Surrogate-model predictions

tetragonal V5Si3(110) on cubic Cu3Au(111) by surrogate r2SCAN+rVV10 → work of separation per unit area 3.55 J m-2
rhombohedral KErS2(10-14) on tetragonal Ba2SnO4(001) by surrogate r2SCAN+rVV10 → work of separation per unit area 0.96 J m-2
monoclinic HfO2(10-1) on cubic Lu2Ti2O7(110) by surrogate r2SCAN+rVV10 → work of separation per unit area 1.97 J m-2
cubic PmPo(100) on 413 MAX phase AlTi4N3(0001) by surrogate r2SCAN+rVV10 → work of separation per unit area 2.36 J m-2
P63/mmc YCuO2(10-10) on P2/c ZnWO4(010) by surrogate r2SCAN+rVV10 → work of separation per unit area 0.82 J m-2
Pm-3m ErMg(110) on C2/m Nb6C5(11-1) by surrogate r2SCAN+rVV10 → work of separation per unit area 3.36 J m-2
Cd(0001)/polar orthorhombic hafnia-type ZrO2(210) interface by surrogate r2SCAN+rVV10 (remark: this method failed a lab check: a work of adhesion's change between two substrates) → interface separation energy 0.66 J m-2
rhombohedral HgIn(10-14) on cubic TiC(100) by surrogate r2SCAN+rVV10 → work of separation per unit area 1.26 J m-2
Al(111)/RhSi(110) interface by surrogate r2SCAN+rVV10 (remark: this method has passed no lab check, and failed one on pairs that react) → interface separation energy 2.26 J m-2
tetragonal MoO2(100) on hexagonal WS2(0001) by surrogate r2SCAN+rVV10 (remark: this method failed a lab check: work of separation) → work of separation per unit area 0.24 J m-2
fluorite-type NiSi2(111) on cubic SrCl2(111) by surrogate r2SCAN+rVV10 (remark: this method failed a lab check: work of separation) → work of separation per unit area 0.28 J m-2
Ni(111) on Ga2O3(11−20) (corundum structure) by surrogate r2SCAN+rVV10 (remark: this method failed a lab check: a work of adhesion's change between two substrates) → interface separation energy 1.59 J m-2